{"compound": "rhombohedral CsZn2(BO3)Cl2", "space_group": "R32", "method": "ML-DFT (r2SCAN)", "ab-plane effective electron mass [mₑ]": 0.50}
{"compound": "trigonal BaIr(AsO4)2", "space_group": "P-3", "method": "ML-DFT (r2SCAN)", "ab-plane effective electron mass [mₑ]": 11.2}
{"compound": "CsAgF3", "space_group": "I4/mcm", "method": "ML-DFT (r2SCAN)", "ab-plane effective electron mass [mₑ]": 2.73}
{"compound": "hexagonal molybdenum tetrafluoride oxide", "space_group": "P6_3/m", "method": "ML-r2SCAN+rVV10", "ab-plane effective electron mass [mₑ]": 25.4}
{"compound": "tetragonal Mg4AsNBr2", "space_group": "I-4", "method": "ML-DFT (r2SCAN)", "ab-plane effective electron mass [mₑ]": 0.249}
{"compound": "tetragonal BaSr3Zr4O12", "space_group": "I4mm", "method": "ML-DFT (r2SCAN)", "ab-plane effective electron mass [mₑ]": 0.50}
{"compound": "BaEuMgRuO6", "space_group": "I-4", "method": "ML-DFT (r2SCAN)", "ab-plane effective electron mass [mₑ]": 9.7}
{"compound": "rhombohedral CoSbF6", "space_group": "R-3", "method": "ML-DFT (r2SCAN)", "ab-plane effective electron mass [mₑ]": 11.7}
{"compound": "trigonal BaCa2P2", "space_group": "P-3m1", "method": "ML-r2SCAN+rVV10", "ab-plane effective electron mass [mₑ]": 0.51}
{"compound": "SrIn2SiN4", "space_group": "I-42m", "method": "ML-DFT (r2SCAN)", "ab-plane effective electron mass [mₑ]": 0.229}
{"compound": "tetragonal Li2RbAsS4", "space_group": "I-42m", "method": "ML-DFT (r2SCAN)", "ab-plane effective electron mass [mₑ]": 0.69}
{"compound": "Tl2AgIn3F12", "space_group": "R-3m", "method": "ML-DFT (r2SCAN)", "ab-plane effective electron mass [mₑ]": 0.81}
{"compound": "Cs3Cd2Cl7", "space_group": "I4/mmm", "method": "ML-r2SCAN+rVV10", "ab-plane effective electron mass [mₑ]": 0.36}
{"compound": "tetragonal Ba4Sb2O", "space_group": "I4mm", "method": "ML-r2SCAN+rVV10", "ab-plane effective electron mass [mₑ]": 0.181}
{"compound": "tetragonal BaRaCuMoO6", "space_group": "I-4", "method": "ML-DFT (r2SCAN)", "ab-plane effective electron mass [mₑ]": 3.8}
{"compound": "trigonal FrRb2At3", "space_group": "P-3m1", "method": "ML-r2SCAN+rVV10", "ab-plane effective electron mass [mₑ]": 0.286}
{"compound": "tetragonal Al2SbP", "space_group": "P-4m2", "method": "ML-DFT (r2SCAN)", "ab-plane effective electron mass [mₑ]": 0.277}
{"compound": "trigonal CsAl2Tl2F9", "space_group": "P3m1", "method": "ML-DFT (r2SCAN)", "ab-plane effective electron mass [mₑ]": 0.73}
{"compound": "Rb2Np3Ag4Sb3O18", "space_group": "R-3m", "method": "ML-DFT (r2SCAN)", "ab-plane effective electron mass [mₑ]": 4.3}
{"compound": "rhombohedral Rb2ZrBr6", "space_group": "R-3", "method": "ML-r2SCAN+rVV10", "ab-plane effective electron mass [mₑ]": 2.51}
{"compound": "Ca3BN2I3", "space_group": "R32", "method": "ML-r2SCAN+rVV10", "ab-plane effective electron mass [mₑ]": 0.61}
{"compound": "HNbTeO6", "space_group": "P-31c", "method": "ML-DFT (r2SCAN)", "ab-plane effective electron mass [mₑ]": 0.68}
{"compound": "trigonal SrV2S6", "space_group": "P-31m", "method": "ML-DFT (r2SCAN)", "ab-plane effective electron mass [mₑ]": 2.00}
{"compound": "Sr6MgNi2Te9O36", "space_group": "R-3m", "method": "ML-DFT (r2SCAN)", "ab-plane effective electron mass [mₑ]": 0.46}
{"compound": "C3H9Ga", "space_group": "R-3", "method": "ML-r2SCAN+rVV10", "ab-plane effective electron mass [mₑ]": 0.75}
{"compound": "trigonal SrPtIrO6", "space_group": "P-31c", "method": "ML-DFT (r2SCAN)", "ab-plane effective electron mass [mₑ]": 7.4}
{"compound": "tetragonal K5Na6ReOsO11", "space_group": "P4/nmm", "method": "ML-DFT (r2SCAN)", "ab-plane effective electron mass [mₑ]": 10.0}
{"compound": "rhombohedral Ce3V2P4H6O18", "space_group": "R3", "method": "ML-r2SCAN+rVV10", "ab-plane effective electron mass [mₑ]": 47}
{"compound": "tetragonal Y3Ge2AuO8", "space_group": "P4/m", "method": "ML-DFT (r2SCAN)", "ab-plane effective electron mass [mₑ]": 0.86}
{"compound": "trigonal magnesium diiodide", "space_group": "P3m1", "method": "ML-r2SCAN+rVV10", "ab-plane effective electron mass [mₑ]": 0.46}
{"compound": "Rb2BaPbO4", "space_group": "I-42m", "method": "ML-DFT (r2SCAN)", "ab-plane effective electron mass [mₑ]": 0.52}
{"compound": "tetragonal InGa3Ag4S8", "space_group": "I-42d", "method": "ML-DFT (r2SCAN)", "ab-plane effective electron mass [mₑ]": 0.182}